# Output of a DFT surrogate for real and hypothetical materials

We ran ML-r2SCAN+rVV10 on amorphous GeO2-ZnO (molar ratio 81:19) (remark: a learned potential made the glass) and found that its Young's modulus is 52.4 GPa.